Estimates for ideal, clean interfaces

Calculations on P-3m1 TiSe2(0001) on I41md NbAs(101) with ML-predicted r2SCAN+rVV10 yield a work of separation of 0.76 J m-2.

Calculations on hexagonal Ni3N(0001) deposited on cubic SrTiO3(100) with ML-predicted r2SCAN+rVV10 (remark: this method failed a lab check: work of separation) yield a work of separation of 1.84 J m-2.

Calculations on Ti(0001)/LaGaO3(010) with ML-predicted r2SCAN+rVV10 (remark: this method failed a lab check: a work of adhesion's change between two substrates) yield a work of separation of 4.89 J m-2.

With ML-predicted r2SCAN+rVV10, we obtain for hexagonal AlN(10-10) deposited on paraelectric BaAl2O4(10-10) a work of separation of 3.27 J m-2.